Estimates from a network trained on simulations for possibly hypothetical materials

When orthorhombic CuKO$_8$PSi$_3$ (space group Pca2$_1$) is calculated with ML-r2SCAN+U, the predicted band gap is 2.2 eV.
We ran ML-r²SCAN on monoclinic Bi$_7$F$_{11}$O$_5$ (space group C2) (remark: without LO-TO splitting) and found that its highest phonon wavenumber at q = 0 (without LO–TO splitting) is 599 cm⁻¹.
We ran ML-r²SCAN on the HfO$_2$/crystalline AlRh interface (remark: a learned potential made the glass) and found that its rigid work of separation is 2.1 J m⁻².
When triclinic C$_8$H$_9$I$_3$O$_2$Te (space group P$\bar{1}$) is calculated with ML-HSE, the predicted band gap is 2.1 eV.
When Zn2SbCr3O8 (space group R-3m) is calculated with ML-HSE, the electronic dielectric constant is 4.4.
We ran an ML model of the study of a defect (r2SCAN+rVV10, against HSE06's band edges) on P replacing Se (P$_{Se}$) in orthorhombic Be$_4$Se$_3$Te (space group Pmn2$_1$) (remark: further charges may be stable) and found that its ΔH$_f$ of the defect at E$_F$ = E$_{VBM}$ + E$_g$/2 in its most favorable growth limit is 0.0 eV.
When the (001) surface of Fe2Rh6Ir (space group C2/m) is calculated with ML-RPBE, the RPBE E$_{ad}$(OH) is 0.2 eV.
We ran ML-r²SCAN on tetragonal Bi$_2$BrO$_4$Pr (space group P4/mmm) and found that its electronic dielectric constant is 5.5.
When the cubic Nb$_3$Te (111)/tetragonal GeO$_2$ (110) interface is calculated with ML-r2SCAN+rVV10 with HSE06 band edges (remark: this method failed a lab check), the electron barrier height is 0.2 eV.
We ran ML-r2SCAN+rVV10 with HSE06 band edges on the monoclinic NbAs$_2$ (001)/orthorhombic Rb$_2$P$_3$ (111) interface (remark: this method failed a lab check) and found that its electron barrier height is 0.8 eV.
When melt-quenched amorphous magnesium tin indium oxide (Sn/(Mg+Sn+In) = 0.34, In/(Mg+Sn+In) = 0.21) is calculated with ML-r2SCAN+rVV10 (remark: a learned potential made the glass), the E-modulus is 126 GPa.
When tetragonal Al$_2$Ge$_3$P$_8$Zn$_3$ (space group P$\bar{4}$) is calculated with ML-r²SCAN, the modulus of rigidity is 54 GPa.
We ran ML-r2SCAN with HSE06 band edges on BAs (001) with an AuIn$_2$ overlayer (remark: this method failed a lab check) and found that its electron barrier height is 1.4 eV.
When the interface of Al$_{0.125}$Ga$_{0.875}$As$_{0.5625}$Sb$_{0.4375}$ with In$_{0.25}$Al$_{0.75}$As$_{0.75}$Sb$_{0.25}$, pseudomorphic on GaSb(001) is calculated with ML-HSE06+SOC (remark: this method failed a lab check), the band offset VBM(first layer) − VBM(second layer) is 0.4 eV.
We ran ML-r²SCAN on monoclinic CoLiSi2O6 (space group C2/c, #15) (at 300 K) and found that its monoisotopic lattice thermal conductivity is 10 W/mK.
We ran an ML model of the study of adsorption in HSE06 (starting from r2SCAN+rVV10's structures) on a monoclinic Cd$_2$SiTe$_4$(10$\bar{1}$) slab (space group Pc) and found that its E$_{ads}$ of H$_2$O (HSE06) is -0.6 eV.
We ran ML-r2SCAN+rVV10 on monoclinic C$_3$GaN$_5$ (space group P2$_1$/c) and found that its electron effective mass m* is 1.3 m_0.
We ran an ML model of a dielectric-dependent hybrid+SOC on the interface of SrHfO$_3$ with PbTi$_{0.5}$Sn$_{0.5}$O$_3$, pseudomorphic on Ba$_{0.5}$Pb$_{0.5}$Hf$_{0.25}$Sn$_{0.75}$O$_3$(001) (remark: this method failed a lab check) and found that its band offset CBM(second layer) − CBM(first layer) is -2.1 eV.
When melt-quenched amorphous Se-As-Ag (14 at.% As and 9 at.% Ag, balance Se) is calculated with ML-r2SCAN+rVV10 (remark: a learned potential made the glass), the density ρ is 4.8 g/cc.
We ran ML-HSE on hexagonal HfN$_3$Ti$_2$ (space group P6$_3$/mmc) and found that its predicted band gap is 0.0 eV.
We ran ML-r²SCAN on triclinic C$_7$Ca$_{16}$MnO$_{32}$ (space group P1) and found that its modulus of rigidity is 44 GPa.
We ran ML-r²SCAN on tetragonal AuGe$_4$La$_2$Ni$_3$ (space group P$\bar{4}$m2) and found that its modulus of rigidity is 54 GPa.
When orthorhombic CaIn$_6$Pd$_6$Sr$_2$Ti$_3$ (space group Fdd2) is calculated with ML-G0W0 with spin-orbit coupling, the predicted band gap is 0.5 eV.
When a monoclinic CsHf$_4$KNO$_{10}$Ru(110) slab (space group C2/c) is calculated with ML-r²SCAN, the ionisation energy is 3.5 eV.